Machine-learning estimates, not calculations

## germanium, Cu_Ge-Sn_Ge pair
estimated HSE06 results
remark: shallow levels aren't counted
(-1/-3) level measured from the valence band maximum: 0.69 eV